Estimates for ideal, clean interfaces

estimated r2SCAN+rVV10 gives a 413 MAX phase AlTi4N3(0001)/α-Ti2Se(010) junction a work of separation (WoS) of 3.59 J/m2.